Surrogate-model predictions

We ran ML-estimated r2SCAN+rVV10 on Hf(101̄1) (P6₃/mmc) on Co₂FeAl(110) (Fm3̄m) and found that its work of separation W_sep is 4.24 J/m².
When CaTiO₃(001) (Pnma) on LaAsTe(001) (Pnma) is calculated with ML-estimated r2SCAN+rVV10, the work of separation W_sep is 0.85 J/m².